## Nb2NiZn (P4/mmm)
ML-r²SCAN results
abs. cross section per particle volume (small sphere in water, 700–1350 nm): 4.81 μm²/μm³